- face-centered cubic Pd(111) on orthorhombic KO(111): ML-r²SCAN+rVV10 with HSE06 band edges (remark: this method failed a lab check) electron barrier 3.4 eV
- Cu2Al2O5 in C2/c: ML-r2SCAN estimated band gap 1.0 eV
- Hg0.5Zn0.3125Mg0.1875Te–Hg0.375Cd0.625S0.25Te0.75 heterointerface on CdTe(110): ML-HSE06 with spin–orbit coupling (remark: this method failed a lab check) electron barrier from the first layer into the second -0.4 eV
- monolayer GaSe on Y(0001): ML-r²SCAN+rVV10 unrelaxed work of separation 4.7 J/m²
- La7O5F11 (310) in C2: ML-r2SCAN surface energy 0.7 J/m2
- Rb2B2Se7 in C2/c: ML-r²SCAN+rVV10 hole mass 2.3 m_e
- monolayer Sb2Te3 on Pb(100): ML-r²SCAN+rVV10 with HSE06 band edges (remark: this method failed a lab check) electron barrier -0.2 eV
- CaZrN2 in P4/nmm, Ca self-interstitial, at the defect's most favorable μ limit: ML-r²SCAN with HSE06 band edges (remark: further charges may be stable) formation energy with Fermi level in mid gap 1.3 eV
- La2Ga4InSn3 in P-4m2: ML-r2SCAN estimated band gap 0.0 eV
- CuKBSe in R3m: ML-HSE06+D3 formation energy -0.4 eV/atom
- La5GaSn2O13 in P212121, La self-interstitial, at the defect's most favorable μ limit: ML-r²SCAN with HSE06 band edges (remark: further charges may be stable) formation energy with Fermi level in mid gap 3.1 eV
- Li2MgIn2S5 in C2221: ML-HSE06 estimated band gap 3.3 eV